Calculated results with some random noise added

## alpha-Al2O3 (R-3c), Y on Al's site next to Zn on Al's site
approximate HSE06 hybrid DFT results
(0/1-) level relative to the valence band maximum: 1.86 eV

## CdTe, As atom occupying a Te lattice site adjacent to a Cd vacancy defect
approximate HSE06 hybrid DFT results
remark: As_Te–v_Cd(+3) can rearrange into a lower defect; As_Te–v_Cd(+2) can rearrange into a lower defect; As_Te–v_Cd can rearrange into a lower defect
(3+/2+) level relative to the valence band maximum: 0.32 eV